Surrogate-model predictions

Be on Hf's site next to S on O's site in monoclinic HfO2 (P21/c) was studied in ML-estimated HSE06 hybrid DFT (remark: shallow levels aren't counted), where its (2-/0) defect level above the top of the valence band equals 2.8 eV.